Neural-network predictions.

With ML-r²SCAN+rVV10, we obtain for a SrYScTe4(111) slab (space group P2/m) (from the bulk band edges) an E_vac − E_VBM of 4.83 eV.